Throughout this document, values are a machine-learned model's estimates of what the named functional would produce, not calculations or measurements. Some random noise has been added.

[estimated r2SCAN] The dopant segregation energy for one Pt atom in an interstitial position in the interfacial region of RhSb/Si(001) (remark: an idealized interface) is -2.30 eV.
Estimated r2SCAN interface segregation energy (lowest-energy interface site minus semiconductor bulk site) for the Ta interstitial located at the Si(111)/Ni2B boundary (remark: an idealized interface): about -2.52 eV.
The entry for S occupying one Si site at the interface that Si(111) forms with TiC (remark: an idealized interface) records the estimated r2SCAN interface segregation energy as -3.09 eV.
We consider an interstitial Ti atom at the interface of Si(001) with an overlayer of amorphous CaO (remark: an idealized interface; a learned potential made the glass), for which the estimated r2SCAN minimum segregation energy (interface minus semiconductor interior, at the most favourable site) is -0.55 eV.
According to estimated r2SCAN, the interface segregation energy (lowest-energy interface site minus semiconductor bulk site) for the Mo (bcc)/SiGe(110) interface with Cu at an interstitial site (remark: an idealized interface) equals about -2.16 eV.
